This document contains no calculations or measurements, only machine-learned estimates of what each named method would give. Some random noise has been added.

Entry for a nearest-neighbor Ni<sub>i</sub>–La<sub>Ge</sub> pair in α-germanium: surrogate DFT-HSE06 binding energy E<sub>b</sub> (positive means attraction) for neutral pair from neutral constituents = about 2.0 eV.
The table lists the surrogate DFT-HSE06 trap binding energy (last interstitial only, all species neutral, positive if trapped) for the complex formed when an interstitial Na atom joins a complex of one vacancy and two N on adjoining lattice sites in diamond-cubic Ge (Fd-3m) as 3.2 eV.
Result for the (Zn_Ge + Niᵢ) complex in zinc-blende SiGe (F4̄3m, ordered alloy phase), surrogate DFT-HSE06 level, Eb (isolated defects minus complex) for neutral pair from neutral constituents: about 1.5 eV.
We report the surrogate DFT-HSE06 binding energy of the added interstitial for a complex of one vacancy and two N on adjoining lattice sites in diamond cubic Si with an interstitial Zn atom attached (remark: all defects neutral) as 3.87 eV.
For the Mn interstitial added to a monovacancy with four Se substituted in its first shell in diamond cubic silicon, the surrogate DFT-HSE06 incremental binding energy (separate cluster and interstitial minus the combined complex, all neutral) is 0.2 eV.
The cumulative binding energy that surrogate DFT-HSE06 assigns to a cluster of one P and one Zn substituted next to a vacancy in α-germanium (remark: all defects neutral) is 2.5 eV.
Turning to a vacant site bordered by one In and one P in substitutional positions in Si-I, the surrogate DFT-HSE06 total complex binding energy (summed formation energies of the neutral constituents minus that of the neutral cluster) amounts to 3.83 eV.
